About these data: all values are estimated by a machine-learned model of the named method and are neither calculated nor measured. Some random noise has been added.

The ML-predicted hybrid DFT (HSE06) result for the incremental interstitial binding energy of a vacancy whose nearest neighbours include four Ga in diamond cubic Si (Fd-3m) with a single niobium interstitial attached (remark: all defects neutral) is about 1.71 eV.
ML-predicted DFT (r2SCAN) | the V(110)/K-terminated cubic perovskite-structured KMgF3(001) interface with a sheet density of 9.6e14 nitrogen atoms per cm² (remark: not checked against measurements) | interfacial work of separation | 0.55 J/m²
Entry for substitutional tellurium on the Ge site at the buried interface of VSi2 (CrSi2 type)-covered Ge(001) (remark: an idealized interface): ML-predicted DFT (r2SCAN) bulk-to-interface segregation energy = about -2.1 eV.
For an overlayer of Cr(110) on HfO2(-111) (baddeleyite type) with a sheet density of 1.3e15 oxygen atoms per cm² at the buried interface (remark: not checked against measurements), ML-predicted DFT (r2SCAN) gives the relaxed work of separation as 0.7 J/m².
For reference, the ML-predicted hybrid DFT (HSE06) binding energy (positive if they attract) (between neutral defects) for the chromium–magnesium complex (Cr_Si–Mg_Ge) in zincblende SiGe (ordered alloy) is 1.28 eV.
The ML-predicted DFT (r2SCAN) data give the interfacial work of separation for a film of CuAu(101) on tugarinovite-structured MoO2(-101) with a sheet density of 5.5e14 hydrogen atoms per cm² at the interface (remark: not checked against measurements) as 0.0 J/m².
The interfacial work of separation for bixbyite-structured Y2O3(110) coated with Ir(001), with chromium at 0.40 monolayer coverage at the boundary (remark: this method failed a lab check: a work of adhesion's change between two substrates), according to ML-predicted r2SCAN+rVV10, is 2.4 J/m².
At the ML-predicted hybrid DFT (HSE06) level, the complex binding energy for neutral defects (> 0 is attractive) for a nearest-neighbor Cu(i)–Bi(O) pair in corundum (Al2O3) is 4.15 eV.
Note that the ML-predicted hybrid DFT (HSE06) binding energy (positive = bound) for neutral pair from neutral constituents for Co on Si's site next to interstitial Zn in zinc-blende SiGe (F-43m, an ordered alloy) is 2.7 eV.
ML-predicted DFT (r2SCAN) separation energy per unit area (after relaxation, impurity kept on the side that minimizes the energy) for Ni(111) on bismite-structured Bi2O3(-101) with oxygen at 9.9 atoms per nm² trapped beneath the film (remark: not checked against measurements): 0.2 J/m².
Note on W(110) bonded to TiSi-terminated Mn5Si3-structured Ti5Si3(10-11) with hydrogen impurities at 8.2e14 cm⁻² in between (remark: not checked against measurements): relaxed separation energy per unit area with ML-predicted DFT (r2SCAN) is 2.9 J/m².
